Estimated by a model fitted to DFT

- hexagonal Ti2GaC(10-10)/tetragonal FePd(101): surrogate r2SCAN+rVV10 work of separation 2.41 J/m^2
- monoclinic Pt3Si(110)/cubic LaRh2(111): surrogate r2SCAN+rVV10 work of separation 3.48 J/m^2
- P63/mcm Ti5Si3(10-10) on Fm-3m Rb2TeCl6(110): surrogate r2SCAN+rVV10 (remark: this method failed a lab check: work of separation) work of separation 2.49 J/m^2
- fcc Cu(111)/orthorhombic YGe3(010): surrogate r2SCAN+rVV10 work of separation 2.58 J/m^2